These calculated values have been blurred a little, so none is exact

Q: What does approximate HSE06 give for C vacancy in 3C-SiC?
A: The ε(+2/+1) referenced to the valence band edge is 2 eV.

Q: What does approximate HSE06 give for a nearest-neighbor pair of Ge substituting for Zr and Ge on the Zr site in monoclinic ZrO2 [P21/c]?
A: The binding energy (attraction positive) for Ge_Zr(0) + Ge_Zr(0) → Ge_Zr–Ge_Zr(0) is 0.59 eV.

Q: What does approximate HSE06 give for one Y atom in place of a host Al atom next to a single N vacancy in wurtzite AlN?
A: The binding energy for Y_Al(0) + v_N(-1) → Y_Al–v_N(-1) is 1.77 eV.

Task: estimate the approximate HSE06 result for a nearest-neighbor pair of Ti replacing a Hf atom and a Si atom occupying a Hf site in polar orthorhombic HfO2 [Pca21].
Answer: fixed-charge binding energy for Si_Hf(-1) + Ti_Hf(-1) → Si_Hf–Ti_Hf(-2) 0.35 eV

Task: estimate the approximate HSE06 result for interstitial C beside As in place of one Si atom in diamond cubic Si [Fd-3m].
Answer: ε(0/-1) − E_V 0.26 eV

Q: What does approximate HSE06 give for the Ti_Hf-Y_Zr pair in HfZrO4 [Pc] (an ordered alloy)?
A: The 0/-1 level, VBM-referenced is 0.18 eV.

Q: What does approximate HSE06 give for a vacancy on the N site beside Sn substituting for Ga in alpha-GaN?
A: The ε(+1/0) measured down from the conduction band edge is 0.33 eV.

Q: What does approximate r2SCAN give for the +2 state of Ru atom at an interstitial site in SnO2 (rutile) (remark: At the highest saddle the closed shell isn't the lowest electronic state; If the spin changes on the way, to 2 unpaired electrons, the barrier in r2SCAN could be as low as 1.88 eV)?
A: The kinetic barrier to long-range diffusion (in all three dimensions) is 2.7 eV.

Q: What does approximate HSE06 give for the O-on-N substitution with substitutional Si on the N site as its nearest neighbour in beta-Si3N4?
A: The transition level for +2/0 relative to the VBM is 2.02 eV.

Task: estimate the approximate HSE06 result for a nearest-neighbor pair of a H interstitial and substitutional Al on the Mg sublattice in MgO [Fm-3m].
Answer: pair binding energy for a Fermi level at mid-gap -0.55 eV

Q: What does approximate r2SCAN give for the interstitial Ru atom in charge state +3 in ZnO [P63mc] (wurtzite, unpaired electrons: 1) (remark: The search reached its limit of time before it had tried every likely hop, so a lower path is likelier than usual)?
A: The migration barrier (in all three dimensions) is 1.17 eV.

Task: estimate the approximate HSE06 result for Ga on In's site next to N on O's site in cubic In2O3.
Answer: +1/0 thermodynamic level (from VBM) 1.49 eV